Estimates, from a fitted model

# ML-estimated linear thermal expansion coefficient [10⁻⁶/K]; ML-estimated thermal conductivity λ [W/(m K)]; ML-estimated Young's modulus [GPa]
Ni0.1Co0.9Cr2O4 = 7.5 7.9 196
V3CoHgO10 = 6.8 1.72 82
Si4Ag2O9 = 8.2 2.59 86
Si0.8N0.2 = 4.4 22.3 156
Se3P2S11 = 24.9 1.82 18.2
Ni0.54Cu0.46O = 10.5 9.3 165
Lu4Sn3S12 = 10.8 1.33 75
MnI2O8 = 21.4 2.24 59